LaCo12B6 (R-3m) by ML-r²SCAN -> compression modulus 215 GPa
1L MoSSe (Se side down) in contact with Sb (0001) by ML-r²SCAN+rVV10 with HSE06 band edges (remark: this method failed a lab check) -> Schottky barrier Φn 0.51 eV
amorphous Fe73B15C5Cr7 by ML-r²SCAN (remark: a learned potential made the glass; the modulus is about 15% above a fully relaxed glass's) -> elastic modulus 168 GPa
InAs1−xPx (x = 0.4375)/Hg0.0625Cd0.9375S0.25Se0.75, strained to GaSb (110) by ML-HSE06 + SOC (remark: this method failed a lab check) -> ΔEv (InAs0.5625P0.4375 relative to Hg0.0625Cd0.9375S0.25Se0.75) 0.73 eV
RbSi3BP4 (P21/m), (100) surface, from the bulk band edges by ML-HSE06 -> valence band maximum below the vacuum level 2.77 eV
ZnB6RuRh9O2 (P4/mmm) by ML-r²SCAN -> ΔEf -0.56 eV atom⁻¹
crystalline Mo3Mg on amorphous Al2O3 by ML-r²SCAN (remark: a learned potential made the glass) -> W_sep (unrelaxed) 2.35 J/m^2
1L phosphorene in contact with Ga (010) by ML-r²SCAN+rVV10 -> Wad (unrelaxed) 1.14 J/m^2
MnHCO3 (P21/c) by ML-r²SCAN+U -> compression modulus 65 GPa
Ti4Mn4Si7 (I4/mmm) by ML-r²SCAN (remark: without LO-TO splitting) -> highest optical phonon frequency at Γ 486 1/cm
In (101) in contact with caesium chloride-structured RuSi (110) by ML-r²SCAN+rVV10 (remark: this method failed a lab check) -> interfacial work of separation 1.79 J/m^2
Sr3Sc4CdF20 (C2) by ML-r²SCAN -> electronic dielectric permittivity εel (r2SCAN meta-GGA) 2.31